Machine-learning estimates for known or invented materials (not first-principles results)

[ML-r2SCAN] rhombohedral K₂BiTe₃O₁₂ (R3̄m): total magnetic moment per atom = 0.010 μ_B/atom